Estimated by a model fitted to DFT

film of cubic TiN (100) on hexagonal Ho (0001)
functional: ML-r2SCAN+rVV10
work of separation: 2.47 J/m²

film of rhombohedral Sr2NBr (10-14) on cubic CdS (110)
functional: ML-r2SCAN+rVV10
work of separation: 0.89 J/m²

F-43m BAs(111)B on P-3m1 TiS2(0001)
functional: ML-r2SCAN+rVV10
work of separation: 0.86 J/m²

Fm-3m Cu(111) on Pnma IrSi(011)
functional: ML-r2SCAN+rVV10
work of separation: 3.17 J/m²

Cmcm NbB(001) on Pm-3m TmAu(111)
functional: ML-r2SCAN+rVV10
work of separation: 3.1 J/m²

film of cubic Li2S (111) on tetragonal CuInSe2 (101)
functional: ML-r2SCAN+rVV10
work of separation: 0.4 J/m²

film of cubic ScAl3 (110) on cubic PbTe (110)
functional: ML-r2SCAN+rVV10
remark: this method failed a lab check: work of separation
work of separation: 1.06 J/m²

film of rhombohedral B13C2 (0001) on orthorhombic TiGe2 (010)
functional: ML-r2SCAN+rVV10
work of separation: 2.7 J/m²

film of hexagonal ZrNi3 (10-11) on hexagonal CoSn (10-10)
functional: ML-r2SCAN+rVV10
work of separation: 4.2 J/m²

Mo(110) on PtCoO2(01−12) (delafossite structure)
functional: ML-r2SCAN+rVV10
remark: this method has passed no lab check, and failed one on pairs that react
work of separation: 3.93 J/m²

film of cubic Pt (100) on tetragonal BaTiO3 (110)
functional: ML-r2SCAN+rVV10
remark: this method failed a lab check: work of separation
work of separation: 1.42 J/m²

film of tetragonal Nb3B2 (111) on tetragonal Nb3Si2 (100)
functional: ML-r2SCAN+rVV10
work of separation: 4.49 J/m²

film of orthorhombic Au2O3 (110) on cubic ZnS (110)
functional: ML-r2SCAN+rVV10
work of separation: 1.8 J/m²

Im-3m W(111) on I4/mcm CuAl2(101)
functional: ML-r2SCAN+rVV10
work of separation: 4.25 J/m²

film of cubic Ir (111) on orthorhombic Ca3SiO (100)
functional: ML-r2SCAN+rVV10
remark: this method failed a lab check: work of separation
work of separation: 2 J/m²

film of cubic LaTe (100) on tetragonal Cu2CdGeTe4 (001)
functional: ML-r2SCAN+rVV10
remark: this method failed a lab check: work of separation
work of separation: 1.23 J/m²